Predictions of a model fitted to DFT for real and hypothetical materials (not calculations)

Pt3SnZn2 (Cmcm, No. 63) by ML-DFT-r2SCAN -> estimated band gap E_g 0.00 eV
Ni2CdTeO6 (P21/c, No. 14) by ML-DFT-r2SCAN -> total (electronic + ionic) dielectric constant 14.1
Ta2GaC (P63/mmc, No. 194) by ML-DFT-r2SCAN -> plasma energy ħω_p (r2SCAN) 5.03 eV
Sc9TeSe9S2 (P-1) by ML-r2SCAN+rVV10 -> shear modulus G 42.5 GPa
Sc2TaIn3 (R-3m, No. 166) by ML-DFT-r2SCAN -> shear modulus G 56 GPa
SrZn2AuIn (P63/mmc, No. 194) by ML-DFT-r2SCAN -> shear modulus G 22.2 GPa
Sr4AuIn (C2/c, No. 15), neutral In monovacancy (VIn), In-rich regime by ML-DFT-r2SCAN -> energy of formation 1.37 eV
amorphous SiO2–TiO2 (82 mol% SiO2, 18 mol% TiO2) by ML-DFT-r2SCAN (remark: a learned potential made the glass) -> estimated electronic band gap taking tail states into account 3.85 eV
La2Mn2S3Se2 (I4/mmm), (103) surface, from the bulk band edges by ML-DFT-HSE06 -> ionization energy 5.06 eV
Nb10Pd7Rh7 (P2/m, No. 10) by ML-DFT-r2SCAN -> orientation-averaged linear expansion coefficient α(300 K) 8.6 10⁻⁶/K
amorphous CaO–Bi2O3–La2O3–HfO2 (64.1 mol% CaO, 14.7 mol% Bi2O3, 13.5 mol% La2O3, 7.7 mol% HfO2) by ML-r2SCAN with HSE06's shift (remark: a learned potential made the glass; this method failed a lab check) -> estimated Tauc gap energy E_T 3.45 eV
Sr3GaP3 (Pnma, No. 62), Sr vacancy diffusion, ion charge: 2, path: the easiest by ML-HSE06 on a learned potential's paths -> activation energy for migration 0.78 eV